Every entry in this file is a machine-learned estimate of what the listed functional would return, not a calculated or measured result. Some random noise has been added.

The ML-estimated HSE functional places the E_bind (> 0 is attractive) for neutral defects for a pair made of interstitial Ti and a Br atom occupying an O lattice site (Tiᵢ–Br(O)) in bixbyite In₂O₃ (Ia3̄) at -1.0 eV.
For O on S's site next to interstitial Zr in zinc-blende ZnS (F-43m), we find the ML-estimated HSE pair binding energy (neutral pair from neutral constituents, energy cost of separating the pair) to be about 1.93 eV.
For a vacancy on the P sublattice adjacent to Ca at the In position (V$_\text{P}$–Ca$_\text{In}$) in zinc-blende indium(III) phosphide, we find the ML-estimated HSE binding energy for neutral defects (energy cost of separating the pair) to be 2.3 eV.
When a Ga substitutional on Zn neighboring a Si substitutional on O in B4 zinc monoxide is treated with ML-estimated HSE, the pairing energy for neutral pair from neutral constituents (energy cost of separating the pair) is about 1.33 eV.
For a system consisting of the As$_{\mathrm{O}}$–H$_{\mathrm{i}}$ complex in α-quartz germanium(IV) oxide, the ML-estimated HSE binding energy E$_b$ (neutral defects, > 0 is attractive) is 2.5 eV.
The ML-estimated HSE result for the pairing energy (isolated defects minus complex) for neutral defects of the fluorine-antimony pair (F(i)–Sb(C)) in 4H-silicon carbide (#186) is about 2.7 eV.
